formula & space group & case & method & defect formation energy [eV] \\
\hline
RbSbO$_3$ & P6$_3$22 & neutral vacancy on the O sublattice, O-rich chemical potentials & ML-r2SCAN meta-GGA & 3.51 \\